PtSc2ZrO6 (space group Cm) by ML-r2SCAN shifted to the HSE06 gap -> direct absorption edge (α = 10 μm⁻¹) 4.18 eV
CaFeN₄O₁₂ (space group C2/c, monoclinic) by ML-r2SCAN+U shifted to the HSE06 gap -> direct absorption edge (α = 10 μm⁻¹) 4.76 eV
Fr₂NaAl₃F₁₂ (space group R-3m, rhombohedral) by ML-r2SCAN shifted to the HSE06 gap with spin–orbit coupling -> direct absorption edge (α = 10 μm⁻¹) 9.67 eV
Cs2NpI2Br4 (space group I4/mmm) by ML-r2SCAN+rVV10 shifted to the HSE06 gap -> direct absorption edge (α = 10 μm⁻¹) 3.51 eV
cesium manganate (Cs₂MnO₄) (space group Pnma, orthorhombic) by ML-r2SCAN+U shifted to the HSE06 gap -> direct absorption edge (α = 10 μm⁻¹) 3.18 eV
KNaTlBi (space group R3m) by ML-r2SCAN shifted to the HSE06 gap with spin–orbit coupling -> direct absorption edge (α = 10 μm⁻¹) 0.99 eV
Cs2GdBiCl8 (space group Pma2) by ML-r2SCAN+rVV10 shifted to the HSE06 gap -> direct absorption edge (α = 10 μm⁻¹) 5.37 eV
C16H14IFO2 (space group P21) by ML-r2SCAN+rVV10 shifted to the HSE06 gap -> direct absorption edge (α = 10 μm⁻¹) 4.26 eV